# Approximate values from a learned model for known or invented materials

[ML-HSE06] cubic ordered Ge0.5Si0.5 (space group F-43m), N dopant on a Ge site (NGe) (remark: further charges may be stable): E(+1/0) - E_VBM = 0.17 eV
[ML-r2SCAN] Ga2AsSb(110) with a RhO2 overlayer: specific interfacial energy = -3.09 J m-2
[ML-r2SCAN] AlGaN2(000-1) with a HfSi overlayer: specific interfacial energy = 0.50 J m-2
[ML-r2SCAN] orthorhombic NbTe3(010) surface (space group Cmcm): HCOO adsorption energy (r2SCAN) = -0.33 eV
[ML-r2SCAN+rVV10] Fm-3m LiCl(100) on R-3m Sb2Te3(0001) (remark: this method failed a lab check): work of interfacial separation = 0.21 J m-2
[ML-r2SCAN] tetragonal ordered Mg1.5Zn2.5Al(110) surface (space group P4/mmm): vacuum work function = 4.02 eV
[ML-r2SCAN+rVV10] Au5Bi2Sb2 (space group C2/m), (11-1) surface: E_surf = 0.65 J m-2
[ML-r2SCAN] rhombohedral Al7Zn3Pr (space group R-3c): bulk modulus = 84 GPa
[ML-r2SCAN] triclinic Ga2Rb2SiGeS7 (space group P-1): clamped-ion permittivity ε∞ computed with the r2SCAN functional = 4.14
[ML-r2SCAN with HSE06 band edges] c-BN(110) with a HfC overlayer (remark: this method failed a lab check): electron injection barrier = 3.17 eV
[ML-r2SCAN+rVV10] orthorhombic NbSeS (space group Pnnm): shear modulus G = 29.9 GPa
[an ML model of a dielectric-dependent hybrid+SOC] junction between AgSbO3 and NaTa0.75Nb0.25O3 on a (001) SrTiO3 substrate (remark: this method failed a lab check): CBO (NaTa0.75Nb0.25O3 − AgSbO3) = 2.24 eV
[ML-r2SCAN+rVV10 with HSE06 band edges] film of P63mc CdS(10-10) on P-421m BaTe3(001): VBO (CdS − BaTe3) = -0.38 eV
[ML-r2SCAN with HSE06 band edges] Cs6Cd6Te11 (space group P1), interstitial H, in the growth that favours it most (remark: further charges may be stable): defect formation energy with EF halfway between the VBM and CBM = 1.29 eV
[ML-HSE06+SOC] junction between AlAs and Al0.1875Ga0.8125As0.125P0.875 on a (001) GaAs0.625P0.375 substrate (remark: this method failed a lab check): CBO (Al0.1875Ga0.8125As0.125P0.875 − AlAs) = 0.12 eV
[ML-r2SCAN+rVV10] rhombohedral lanthanum fluoride (space group R-3c): bulk modulus = 76 GPa